Note that the room-temperature ML-estimated energy of formation of AlO3Tm is -3.8 eV per atom.